Properties predicted by machine learning for real and hypothetical materials (not first-principles results)

With ML-r2SCAN shifted to the HSE06 gap + spin-orbit coupling, we obtain for SrCaO<sub>2</sub> (P4/mmm, tetragonal) a predicted energy difference ΔE (absorption onset minus band gap) of 0.15 eV. Calculations on Ba<sub>3</sub>ZrPd<sub>2</sub>F<sub>18</sub> (R-3m, rhombohedral) with ML-r2SCAN shifted to the HSE06 gap yield a predicted energy difference ΔE (absorption onset minus band gap) of 0.14 eV. Calculations on SrZrF<sub>6</sub> (Cmme, orthorhombic) with ML-r2SCAN shifted to the HSE06 gap yield a predicted energy difference ΔE (absorption onset minus band gap) of 0.17 eV. Calculations on Ba3(PO4)2 (Cmc21) with ML-r2SCAN shifted to the HSE06 gap yield a predicted energy difference ΔE (absorption onset minus band gap) of 0.46 eV. Calculations on C18H34NiY4O14 (P-1) with ML-r2SCAN+rVV10 shifted to the HSE06 gap yield a predicted energy difference ΔE (absorption onset minus band gap) of 0.29 eV. Calculations on CuMoO4 (Imma) with ML-r2SCAN+rVV10 shifted to the HSE06 gap yield a predicted energy difference ΔE (absorption onset minus band gap) of 0.11 eV. With ML-r2SCAN+rVV10 shifted to the HSE06 gap, we obtain for Zn<sub>2</sub>MnTe<sub>3</sub> (P3m1, trigonal) a predicted energy difference ΔE (absorption onset minus band gap) of 0.15 eV. With ML-r2SCAN shifted to the HSE06 gap, we obtain for Fr<sub>3</sub>NaZn<sub>2</sub>H<sub>8</sub> (P-3m1, trigonal) a predicted energy difference ΔE (absorption onset minus band gap) of 0.25 eV. Calculations on CaSc<sub>2</sub>Te<sub>4</sub> (Cmcm, orthorhombic) with ML-r2SCAN shifted to the HSE06 gap yield a predicted energy difference ΔE (absorption onset minus band gap) of 0.68 eV. Calculations on Ag<sub>2</sub>Li<sub>2</sub>CeO<sub>4</sub> (C2/m, monoclinic) with ML-r2SCAN shifted to the HSE06 gap yield a predicted energy difference ΔE (absorption onset minus band gap) of 0.17 eV. Calculations on K<sub>2</sub>ZrAs<sub>2</sub>S<sub>6</sub> (P-3, trigonal) with ML-r2SCAN+rVV10 shifted to the HSE06 gap yield a predicted energy difference ΔE (absorption onset minus band gap) of 0.12 eV. Calculations on K3BeCr2O8H (C2/m) with ML-r2SCAN+U shifted to the HSE06 gap yield a predicted energy difference ΔE (absorption onset minus band gap) of 0.05 eV.